# Properties predicted by machine learning for real and hypothetical materials (not calculations)

[ML-r2SCAN+rVV10 with HSE06 band edges] tetragonal SnO₂(100) with a rhombohedral NiCl₂(0001) overlayer: electron barrier from SnO₂ into NiCl₂ = 2.53 eV
[ML-r2SCAN+rVV10 with HSE06 band edges] tetragonal SnO(001) with a hexagonal CdS(101̄0) overlayer: electron barrier from SnO into CdS = 0.56 eV
[ML-r2SCAN+rVV10 with HSE06 band edges] zinc-blende AlSb(110) with a tetragonal SnO(001) overlayer: electron barrier from AlSb into SnO = -1.22 eV
[ML-r2SCAN+rVV10 with HSE06 band edges] hexagonal AlN(112̄0) with a β-Ag₂MoO₄(111) overlayer: electron barrier from AlN into Ag₂MoO₄ = -2.46 eV
[ML-r2SCAN+rVV10 with HSE06 band edges] tetragonal Sr₃Ti₂O₇(001) with an orthorhombic SrSi₆N₈(110) overlayer: electron barrier from Sr₃Ti₂O₇ into SrSi₆N₈ = 2.48 eV
[ML-r2SCAN+rVV10 with HSE06 band edges] rhombohedral SrZrN₂(101̄4) with a cubic BaO(100) overlayer: electron barrier from SrZrN₂ into BaO = 0.36 eV
[ML-r2SCAN+rVV10 with HSE06 band edges] ferroelectric orthorhombic ZrO₂(100) with a trigonal La₂O₃(011̄1) overlayer: electron barrier from ZrO₂ into La₂O₃ = 0.56 eV
[ML-r2SCAN+rVV10 with HSE06 band edges] cubic InP(100) with an orthorhombic Bi₂TeO₅(100) overlayer: electron barrier from InP into Bi₂TeO₅ = -0.01 eV
[ML-r2SCAN+rVV10 with HSE06 band edges] Fm-3m RbF(100) on I-4 ZnAl2Te4(001), fit 3: electron barrier from ZnAl₂Te₄ into RbF = 1.02 eV
[ML-r2SCAN+rVV10 with HSE06 band edges] rhombohedral RbTmS₂(101̄4) with a β-YSF(0001) overlayer (remark: 4f levels left out): electron barrier from RbTmS₂ into YSF = -0.43 eV
[ML-r2SCAN+rVV10 with HSE06 band edges] tetragonal SnF₄(001) with a cubic CuI(110) overlayer: electron barrier from SnF₄ into CuI = 2.14 eV
[ML-r2SCAN+rVV10 with HSE06 band edges] I-42d CuAlSe2(101) on P63/mmc MoS2(0001): electron barrier from MoS₂ into CuAlSe₂ = 0.89 eV
[ML-r2SCAN+rVV10 with HSE06 band edges] cubic Y₂O₃(110) with a tetragonal Hg₂GeSe₄(001) overlayer: electron barrier from Y₂O₃ into Hg₂GeSe₄ = -3.10 eV
[ML-r2SCAN+rVV10 with HSE06 band edges] rhombohedral Al₂O₃(112̄3) with a X₁-La₂SiO₅(100) overlayer: electron barrier from Al₂O₃ into La₂SiO₅ = -1.90 eV
[ML-r2SCAN+rVV10 with HSE06 band edges] trigonal AgScSe₂(101̄4) with a cubic SiC₂N₄(111) overlayer, fit 2: electron barrier from AgScSe₂ into SiC₂N₄ = 2.15 eV
[ML-r2SCAN+rVV10 with HSE06 band edges] sulvanite-type Cu₃TaTe₄(110) with a cubic SiC₂N₄(111) overlayer: electron barrier from Cu₃TaTe₄ into SiC₂N₄ = 2.23 eV
[ML-r2SCAN+rVV10 with HSE06 band edges] tetragonal ScVO₄(101) with an orthorhombic Cs₂P₃(001) overlayer: electron barrier from ScVO₄ into Cs₂P₃ = 0.91 eV
[ML-r2SCAN+rVV10 with HSE06 band edges] P42/mnm GeO2(110) on P4mm BaTiO3(100): electron barrier from BaTiO₃ into GeO₂ = -0.42 eV
[ML-r2SCAN+rVV10 with HSE06 band edges] cubic CsF(100) with a tetragonal LaOCl(001) overlayer, fit 2: electron barrier from CsF into LaOCl = -2.64 eV
[ML-r2SCAN+rVV10 with HSE06 band edges] rhombohedral KNdS₂(0001) with a hexagonal CdS(101̄0) overlayer (remark: 4f levels left out): electron barrier from KNdS₂ into CdS = -2.78 eV
[ML-r2SCAN+rVV10 with HSE06 band edges] rhombohedral RbErO₂(101̄4) with a TiO₂(112) [I4₁/amd] overlayer (remark: 4f levels left out): electron barrier from RbErO₂ into TiO₂ = -2.95 eV
[ML-r2SCAN+rVV10 with HSE06 band edges] rhombohedral IrF₃(011̄2) with a tetragonal TlInSe₂(110) overlayer: electron barrier from IrF₃ into TlInSe₂ = -1.64 eV
[ML-r2SCAN+rVV10 with HSE06 band edges] trigonal Si₃N₄(101̄0) with a rhombohedral Fe₂O₃(0001) overlayer: electron barrier from Si₃N₄ into Fe₂O₃ = -3.63 eV
[ML-r2SCAN+rVV10 with HSE06 band edges] Aea2 Si2CN4(100) on Fm-3m SnF3(110): electron barrier from SnF₃ into Si₂CN₄ = 2.18 eV
[ML-r2SCAN+rVV10 with HSE06 band edges] hexagonal Al₅C₃N(0001) with a cubic RuSi(110) overlayer: electron barrier from Al₅C₃N into RuSi = -0.42 eV
[ML-r2SCAN+rVV10 with HSE06 band edges] cubic Si(110) with a monoclinic Y₂SiO₅(201̄) overlayer, fit 4: electron barrier from Si into Y₂SiO₅ = 1.60 eV
[ML-r2SCAN+rVV10 with HSE06 band edges] tetragonal Cu₂HgSiTe₄(001) with a cubic BaF₂(110) overlayer: electron barrier from Cu₂HgSiTe₄ into BaF₂ = 3.46 eV
[ML-r2SCAN+rVV10 with HSE06 band edges] monoclinic As₂Te₃(100) with a tetragonal LaOBr(001) overlayer: electron barrier from As₂Te₃ into LaOBr = 1.64 eV
[ML-r2SCAN+rVV10 with HSE06 band edges] Ima2 Ba2In2O5(100) on Ia-3 AgSbF6(100): electron barrier from AgSbF₆ into Ba₂In₂O₅ = 1.35 eV
[ML-r2SCAN+rVV10 with HSE06 band edges] orthorhombic GeSe(100) with a rhombohedral FeBO₃(101̄4) overlayer: electron barrier from GeSe into FeBO₃ = -0.29 eV
[ML-r2SCAN+rVV10 with HSE06 band edges] cubic GaAs(110) with a cubic KMgF₃(100) overlayer, fit 2: electron barrier from GaAs into KMgF₃ = 4.26 eV
[ML-r2SCAN+rVV10 with HSE06 band edges] I41/a CaMoO4(112) on Im-3 CoSb3(110): electron barrier from CoSb₃ into CaMoO₄ = 0.04 eV